Estimated by a model fitted to DFT

[estimated r²SCAN+rVV10] hexagonal TaB2(10-11) covered by orthorhombic FeB(110): work of separation = 3.6 J m⁻²
[estimated r²SCAN+rVV10] hexagonal BN(0001) covered by cubic Na(100) (remark: this method failed a lab check: work of separation): work of separation = 0.21 J m⁻²
[estimated r²SCAN+rVV10] tetragonal CoPt(100) covered by cubic Nb3Te(110): work of separation = 4.83 J m⁻²
[estimated r²SCAN+rVV10] Fm-3m ThP(100) on P63/mcm Zr5Ge3(10-10): work of separation = 2.56 J m⁻²
[estimated r²SCAN+rVV10] P4/mmm NbIr(100) on R-3m RbTmS2(10-11) (remark: this method failed a lab check: work of separation): work of separation = 1.52 J m⁻²
[estimated r²SCAN+rVV10] InSe(0001) [P63/mmc] covered by cubic Rb2PtCl6(110): work of separation = 0.14 J m⁻²
[estimated r²SCAN+rVV10] hexagonal Lu(10-11) covered by hexagonal Be(0001): work of separation = 3.18 J m⁻²
[estimated r²SCAN+rVV10] monoclinic Bi2In4S9(001) covered by cubic Li2Te(110): work of separation = 0.54 J m⁻²
[estimated r²SCAN+rVV10] trigonal Se(10-10) covered by rhombohedral Bi2Te2Se(0001): work of separation = 0.21 J m⁻²
[estimated r²SCAN+rVV10] cubic K(100) covered by orthorhombic Ni2Si(001): work of separation = 1.42 J m⁻²
[estimated r²SCAN+rVV10] trigonal SrMg2As2(10-11) covered by trigonal ZrTe2(0001) (remark: this method failed a lab check: work of separation): work of separation = 0.43 J m⁻²
[estimated r²SCAN+rVV10] P6222 NbSi2(10-10) on P63/mmc Zn(10-10): work of separation = 2.52 J m⁻²
[estimated r²SCAN+rVV10] P4/mbm Hf3Ge2(110) on Cmcm BaPd(111): work of separation = 2.37 J m⁻²
[estimated r²SCAN+rVV10] tetragonal PbTiO3(100) covered by trigonal CaMg2Sb2(0001): work of separation = 1.34 J m⁻²
[estimated r²SCAN+rVV10] cubic LaH2(111) covered by orthorhombic Pd3Te2(110): work of separation = 2.15 J m⁻²
[estimated r²SCAN+rVV10] orthorhombic GeAsSe(001) covered by cubic PdGa(100) (remark: this method failed a lab check: work of separation): work of separation = 0.77 J m⁻²
[estimated r²SCAN+rVV10] corundum-structured Al2O3(11−20) with a TiN(001) overlayer (remark: this method failed a lab check: a work of adhesion's change between two substrates): work of separation = 0.91 J m⁻²
[estimated r²SCAN+rVV10] P4/mmm FePt(100) on Fm-3m Cs2TeCl6(100) (remark: this method failed a lab check: work of separation): work of separation = 0.5 J m⁻²
[estimated r²SCAN+rVV10] hexagonal KSnAs(10-10) covered by cubic NbC(100) (remark: this method failed a lab check: work of separation): work of separation = 0.76 J m⁻²
[estimated r²SCAN+rVV10] Pm-3m MgPd(111) on F-43m GaP(111)A (remark: this method failed a lab check: work of separation): work of separation = 2.26 J m⁻²
[estimated r²SCAN+rVV10] cubic ZnRh2O4(110) covered by rhombohedral CsGeI3(11-20): work of separation = 1.86 J m⁻²
[estimated r²SCAN+rVV10] Fdd2 Y3Ge5(001) on Fd-3m HfMo2(100): work of separation = 3.67 J m⁻²
[estimated r²SCAN+rVV10] cubic ZrMo2(110) covered by orthorhombic WP2(021): work of separation = 4.43 J m⁻²
[estimated r²SCAN+rVV10] cubic Pb(111) covered by cubic ErSb(100): work of separation = 0.82 J m⁻²
[estimated r²SCAN+rVV10] Pbam Y4C5(010) on Fm-3m DyH2(111): work of separation = 2.24 J m⁻²
[estimated r²SCAN+rVV10] orthorhombic CrB(010) covered by W(100) [Pm-3n]: work of separation = 5.9 J m⁻²
[estimated r²SCAN+rVV10] cubic GeTe(111) covered by cubic InP(111)B: work of separation = 1.07 J m⁻²
[estimated r²SCAN+rVV10] monoclinic Nb2O5(100) covered by hexagonal Mn5Ge3(10-10) (remark: this method failed a lab check: work of separation): work of separation = 1.03 J m⁻²
[estimated r²SCAN+rVV10] cubic BaZrO3(110) covered by orthorhombic RbO(001): work of separation = 0.34 J m⁻²
[estimated r²SCAN+rVV10] trigonal Ta2N(11-2-1) covered by monoclinic TaSb2(20-1): work of separation = 2.6 J m⁻²
[estimated r²SCAN+rVV10] R3m MoS2(0001) on P-62m CaAgAs(10-10): work of separation = 0.65 J m⁻²
[estimated r²SCAN+rVV10] cubic Cu3Au(100) covered by orthorhombic PdGe(011): work of separation = 2.62 J m⁻²